Estimates, from a fitted model

# ML-estimated φ [electron volts]; ML-estimated formation energy [eV atom⁻¹]
AgSb(AsSe3)2 = 5.31, -0.15
YbSbTeSe2 = 4.82, -1.0
Eu3BaO = 2.38, -1.3
TmCd6 = 4.21, -0.21
Y4SiPS2 = 3.35, -1.8
Sr2CN2 = 2.85, -0.8
CeO6 = 5.51, -1.5
PbBi1.19Sb0.81Te4 = 5.08, -0.22
CrSn = 4.36, 0.00
Sr0.7La0.3B6 = 2.53, -0.45
Nb2SnTe4 = 4.49, -0.54
Sr0.9La0.1B6 = 2.94, -0.47
GdC6 = 4.16, -0.12
Cd2RhAs2 = 4.44, -0.29
BeSi = 4.60, 0.02
Ta3Ge2 = 4.45, -0.39
Li5Sc0.75Fe0.25O4 = 3.65, -2.4
Si0.16Ge0.84 = 4.88, -0.03
Eu2Mo = 2.82, 0.09
BaCd = 2.67, -0.33
BaCu0.95Ni0.05SeF = 4.67, -2.2
EuDy2Sb3 = 3.98, -1.3
AgSbO2 = 5.29, -1.0
CeB5.95W0.25 = 2.72, -0.55
Ho3Nb3Al = 3.41, -0.17
Ge1.928Sb1.638As0.182Te4.64Pb0.613 = 4.83, -0.20
Mo0.3W0.7O2 = 4.25, -2.1
H5SPbIN6O2 = 4.98, -0.19
La0.12Sr0.88B6 (Pm-3m) = 2.88, -0.47
Ca6Sb4RuO14 = 4.09, -2.4
CsRu2As2 = 1.89, -0.47
La0.5Pr0.5B5.86 = 2.62, -0.51